Crystal	Theory	Remark	Average bond length [Å]
glassy Pb–Ge–Se (13 at.% Pb, 59 at.% Ge and 28 at.% Se)	ML-r²SCAN+rVV10	a learned potential made the glass	2.582
glassy W–As–Te (30 at.% W, 34 at.% As and 36 at.% Te)	ML-r²SCAN+rVV10	a learned potential made the glass	2.617